Estimates, from a fitted model

Columns: ML-estimated indentation hardness [GPa]; ML-estimated melting point [K]
Zr1.2Ni2Sn1.8 7.1 1600
B6Na 22.8 1900
TbCrF4 4.80 1300
SrIn4 1.44 820
PrRuGe2 4.70 1600
YMn4C4 11.6 1800
CrRe (space group P6_3/mmc) 6.6 2300
V2Si 13.0 2200
La2.9Ho0.1NbO7 6.4 2300
DyPbCl (space group F-43m) 1.44 1300
Sm2IrC4 9.4 2000
Hf0.7Ti0.3P2 9.2 1700
TiB12 (space group Fm-3m) 32.7 2200
Ca0.22Lu3.78Bi3 2.46 1900
MnB6 (space group Pm-3m) 29.8 2100
Pr2Fe2SiO4N2 9.2 1800
DyNi3Ga 5.4 1500
ZrSnS 3.80 1700
FeRuPdCu (space group Fm-3m) 2.63 1400
Tl2GeZnS4 1.34 970
Bi4Se5 1.08 960
Tl5PO5 1.39 780
Mo7Ge 9.0 2400
In12S 0.58 440